Estimated by a model fitted to DFT

Task: estimate the ML-predicted r2SCAN+rVV10 result for hexagonal Zr5Ge3(10-10) on top of mullite-type Bi2Al4O9(010) (remark: this method failed a lab check: work of separation).
Answer: work of separation 2.7 J m⁻²

Q: What does ML-predicted r2SCAN+rVV10 give for orthorhombic NiGe(011) on top of cubic FeNi3(110)?
A: The work of separation is 3.3 J m⁻².

Task: estimate the ML-predicted r2SCAN+rVV10 result for R-3 La4Ti3O12(10-14) on I41/a BaWO4(001).
Answer: work of separation 0.9 J m⁻²

Task: estimate the ML-predicted r2SCAN+rVV10 result for Pbcm TlF(100) on P-3m1 CaMg2As2(0001).
Answer: work of separation 0.6 J m⁻²

Q: What does ML-predicted r2SCAN+rVV10 give for Pm-3m HoRh(111) on Pm-3m YbIn(110)?
A: The work of separation is 2.6 J m⁻².

Task: estimate the ML-predicted r2SCAN+rVV10 result for tetragonal Ga2AsP(112) [zincblende (110)] on top of orthorhombic perovskite YScO3(001).
Answer: work of separation 1.6 J m⁻²

Task: estimate the ML-predicted r2SCAN+rVV10 result for cubic LaMg(110) on top of cubic CeO2(110) (remark: this method failed a lab check: work of separation).
Answer: work of separation 2.9 J m⁻²

Q: What does ML-predicted r2SCAN+rVV10 give for monoclinic Pt3Si(11-1) on top of cubic ScPt3(110)?
A: The work of separation is 3.8 J m⁻².

Task: estimate the ML-predicted r2SCAN+rVV10 result for orthorhombic KAuO2(011) on top of trigonal La2O3(0001).
Answer: work of separation 0.8 J m⁻²

Q: What does ML-predicted r2SCAN+rVV10 give for trigonal Se(10-10) on top of orthorhombic Ba2ZnBi2(010)?
A: The work of separation is 0.7 J m⁻².

Task: estimate the ML-predicted r2SCAN+rVV10 result for orthorhombic ZrGe2(010) on top of monoclinic SrGa4O7(110) (remark: this method failed a lab check: work of separation).
Answer: work of separation 2 J m⁻²

Q: What does ML-predicted r2SCAN+rVV10 give for high-temperature BaSiO3(001) on top of monoclinic La2Si2O7(001)?
A: The work of separation is 1 J m⁻².

Task: estimate the ML-predicted r2SCAN+rVV10 result for cubic TaC(100) on top of rhombohedral ZnPdF6(12-32) (remark: this method failed a lab check: work of separation).
Answer: work of separation 3.1 J m⁻²

Q: What does ML-predicted r2SCAN+rVV10 give for Cmcm FeAl6(100) on Pa-3 ZnSe2(110) (remark: this method failed a lab check: work of separation)?
A: The work of separation is 2 J m⁻².

Q: What does ML-predicted r2SCAN+rVV10 give for Cmcm ZrSi2(010) on R-3m Sb(0001)?
A: The work of separation is 1.6 J m⁻².

Task: estimate the ML-predicted r2SCAN+rVV10 result for tetragonal HfH2(101) on top of monoclinic Ag2ZnSiO4(010) (remark: this method failed a lab check: work of separation).
Answer: work of separation 2.4 J m⁻²

Q: What does ML-predicted r2SCAN+rVV10 give for P63/mmc PtSb(10-10) on Pm-3m NbRh3(100)?
A: The work of separation is 2.8 J m⁻².

Q: What does ML-predicted r2SCAN+rVV10 give for orthorhombic PdGe(011) on top of hexagonal Ti(10-10)?
A: The work of separation is 3.4 J m⁻².

Q: What does ML-predicted r2SCAN+rVV10 give for rhombohedral Zr3O(0001) on top of α-Al(110)?
A: The work of separation is 3.5 J m⁻².

Q: What does ML-predicted r2SCAN+rVV10 give for rhombohedral BiI3(0001) on top of trigonal La2O3(0001)?
A: The work of separation is 0.3 J m⁻².

Q: What does ML-predicted r2SCAN+rVV10 give for trigonal Ni2In3(10-10) on top of cubic Laves phase YRh2(110)?
A: The work of separation is 3.2 J m⁻².

Task: estimate the ML-predicted r2SCAN+rVV10 result for antifluorite Rh2P(100) on top of β-ZrMo2O8(001) (remark: this method failed a lab check: work of separation).
Answer: work of separation 1.5 J m⁻²

Q: What does ML-predicted r2SCAN+rVV10 give for cubic Sr3SnO(100) on top of cubic VN(100)?
A: The work of separation is 1.2 J m⁻².

Task: estimate the ML-predicted r2SCAN+rVV10 result for hexagonal ZrB2(11-20) on top of α-Th(111).
Answer: work of separation 3.6 J m⁻²

Q: What does ML-predicted r2SCAN+rVV10 give for cubic HoTl(110) on top of rhombohedral Sb(0001)?
A: The work of separation is 1.2 J m⁻².

Q: What does ML-predicted r2SCAN+rVV10 give for monoclinic Ni3Sn4(001) on top of hexagonal LaCu2(0001)?
A: The work of separation is 2.3 J m⁻².

Q: What does ML-predicted r2SCAN+rVV10 give for cubic CoAl2O4(100) on top of cubic IrP3(100)?
A: The work of separation is 1.8 J m⁻².

Task: estimate the ML-predicted r2SCAN+rVV10 result for CdI2-type PdTe2(0001) on top of hexagonal Zr(10-10).
Answer: work of separation 2.9 J m⁻²

Task: estimate the ML-predicted r2SCAN+rVV10 result for monoclinic XeF3(11-1) on top of cubic PbS(100).
Answer: work of separation 1.2 J m⁻²

Task: estimate the ML-predicted r2SCAN+rVV10 result for cubic InP(100) on top of rhombohedral Cs2O(10-14).
Answer: work of separation 1 J m⁻²

Task: estimate the ML-predicted r2SCAN+rVV10 result for Zr(0001) bonded to SiC(10−10) (4H type) (remark: this method failed its lab check).
Answer: work of separation 4.2 J m⁻²

Q: What does ML-predicted r2SCAN+rVV10 give for orthorhombic WTe2(001) on top of scheelite ZrGeO4(112) (remark: this method failed a lab check: work of separation)?
A: The work of separation is 0.5 J m⁻².